# Surrogate-model predictions (not calculations)

Crystal	Symmetry	Functional	Remark	Result
monoclinic Y₆Sc₂Ge₈Pb₃	#11	ML-r2SCAN meta-GGA	-	unscreened plasma frequency 2.6 eV
Rb2HoPuHfS6	P213	ML-r2SCAN+rVV10	-	bulk modulus B_0 46 GPa
monoclinic Ge(TeO₃)₂(011) surface	#14	ML-r2SCAN meta-GGA	-	E_vac − E_VBM 6.8 eV
melt-quenched amorphous Ge₆₆Te₃₄	-	ML-r2SCAN+rVV10	a learned potential made the glass	density 5.4 g cm⁻³